Compound & Space group & Case & Theory & Remark & Result \\
\hline
indium tin oxide In$_{2}$SnO$_{5}$ & P-1 & - & ML-r²SCAN & - & m$_{e}$* 0.216 m₀ \\
Mg4Pt8Rh3Au12 & I4/mmm & Rh and Pt on each other's sites, charge: 0 & ML-r²SCAN & - & swap energy ΔE$_{swap}$ for two nearby atoms -0.11 eV \\
Ta2Cu2Ni2PdRh & P1 & (101) surface & ML-r²SCAN & - & surface energy 2.41 J/m² \\
a-Si$_{0.6}$Ti$_{0.4}$O$_{1.71}$N$_{0.19}$ on top of Si$_{3}$Ge & - & - & ML-r²SCAN with hybrid band edges & a learned potential made the glass; this method failed a lab check & conduction band discontinuity ΔE$_{c}$ (positive if higher in the insulator) 1.20 eV \\
MoCaLiO$_{4}$Cl & P2$_{1}$/m & - & ML-HSE & - & estimated electronic band gap 5.34 eV \\
magnesium hafnium oxide MgHf$_{2}$O$_{5}$ & Cmcm & V$_{Mg}$, Δμ at the growth limit of lowest defect ΔH$_{f}$ & ML-r²SCAN with HSE06 band edges & further charges may be stable & formation energy with the Fermi level at midgap 1.19 eV \\
magnesium nickel gold fluoride MgNiAu$_{2}$F$_{10}$ & C2/c & - & ML-r²SCAN+U & - & m$_{e}$* 4.1 m₀ \\
EuCaGe$_{2}$N$_{4}$ & I-4 & - & ML-r²SCAN & - & ΔE$_{f}$ -0.76 eV/atom \\